Estimates for ideal, clean interfaces

La(001) on Al2SiO5(001) (andalusite structure)
functional: ML-estimated r2SCAN+rVV10
remark: this method failed a lab check: a work of adhesion's change between two substrates
separation work: 1.8 J m⁻²

CoPt(100) [P4/mmm]/ZnF₂(100) [P4₂/mnm] interface
functional: ML-estimated r2SCAN+rVV10
remark: this method failed a lab check: work of separation
ideal work of separation (W_sep): 0.9 J m⁻²

NbIr(101) [P4/mmm]/CuAl₂(211) [I4/mcm] interface
functional: ML-estimated r2SCAN+rVV10
ideal work of separation (W_sep): 3.8 J m⁻²

TiAl-ended antiperovskite-type Ti₃AlN(111)–Rh(001) interface
functional: ML-estimated r2SCAN+rVV10
remark: this method has passed no lab check, and failed one on pairs that react
separation work: 6.1 J m⁻²

TiW(110) [Fd3̄m] [bcc (110)]/TaN(100) [Fm3̄m] interface
functional: ML-estimated r2SCAN+rVV10
ideal work of separation (W_sep): 3.5 J m⁻²

Zr₂Ni(110) [I4/mcm]/VIr₃(111) [Pm3̄m] interface
functional: ML-estimated r2SCAN+rVV10
ideal work of separation (W_sep): 5.1 J m⁻²

orthorhombic perovskite-type LaGaO₃(100)–Ba(110) interface
functional: ML-estimated r2SCAN+rVV10
remark: this method failed a lab check: a work of adhesion's change between two substrates
separation work: 1.7 J m⁻²

LaPd₃(100) [Pm3̄m]/ScAl₃(110) [Pm3̄m] interface
functional: ML-estimated r2SCAN+rVV10
ideal work of separation (W_sep): 4.1 J m⁻²

Ho(0001) [P6₃/mmc]/Rh(110) [Fm3̄m] interface
functional: ML-estimated r2SCAN+rVV10
ideal work of separation (W_sep): 5.1 J m⁻²

NbN(101̄2) [P6̄m2]/Pt(111) [Fm3̄m] interface
functional: ML-estimated r2SCAN+rVV10
ideal work of separation (W_sep): 5.2 J m⁻²

Al₂O₃(0001) [R3̄c]/SrIn₂P₂(0001) [P6₃/mmc] interface
functional: ML-estimated r2SCAN+rVV10
ideal work of separation (W_sep): 1 J m⁻²

Fm-3m HfN(100) on Cmcm TiSi2(021)
functional: ML-estimated r2SCAN+rVV10
ideal work of separation (W_sep): 2.2 J m⁻²

W₂B(101) [I4/mcm]/Ru₇B₃(112̄0) [P6₃mc] interface
functional: ML-estimated r2SCAN+rVV10
ideal work of separation (W_sep): 6.3 J m⁻²

scheelite-type SrMoO₄(001)–Nb(110) interface
functional: ML-estimated r2SCAN+rVV10
remark: this method failed a lab check: a work of adhesion's change between two substrates
separation work: 1.9 J m⁻²

TaP(001) [I4₁md]/Sn(101) [I4₁/amd] interface
functional: ML-estimated r2SCAN+rVV10
ideal work of separation (W_sep): 3.5 J m⁻²

Ti₃O(0001) [P3̄1c]/C(111) [Fd3̄m] interface
functional: ML-estimated r2SCAN+rVV10
remark: this method failed a lab check: work of separation
ideal work of separation (W_sep): 6.9 J m⁻²

Ru(101̄1) [P6₃/mmc]/Ni₃B(011) [Pnma] interface
functional: ML-estimated r2SCAN+rVV10
ideal work of separation (W_sep): 4.8 J m⁻²

WTe₂(001) [Pmn2₁]/NiBr₂(0001) [R3̄m] interface
functional: ML-estimated r2SCAN+rVV10
remark: this method failed a lab check: work of separation
ideal work of separation (W_sep): 0.3 J m⁻²

TaSb₂(001) [C2/m]/RbH(110) [Fm3̄m] interface
functional: ML-estimated r2SCAN+rVV10
remark: this method failed a lab check: work of separation
ideal work of separation (W_sep): 0.9 J m⁻²

VIr₃(111) [Pm3̄m]/HfTe₂(0001) [P3̄m1] interface
functional: ML-estimated r2SCAN+rVV10
ideal work of separation (W_sep): 1.1 J m⁻²

Zr₅Te₄(110) [I4/m]/Co₂MnAl(100) [Fm3̄m] interface
functional: ML-estimated r2SCAN+rVV10
ideal work of separation (W_sep): 2 J m⁻²

Pd(111) [Fm3̄m]/ZrSi₂(021) [Cmcm] interface
functional: ML-estimated r2SCAN+rVV10
ideal work of separation (W_sep): 4.3 J m⁻²

Pmmm KAuO2(001) on Fm-3m SrF2(111)
functional: ML-estimated r2SCAN+rVV10
ideal work of separation (W_sep): 0.2 J m⁻²

P4mm BaTiO3(110) on I-42d ZnSnP2(101)
functional: ML-estimated r2SCAN+rVV10
ideal work of separation (W_sep): 0.9 J m⁻²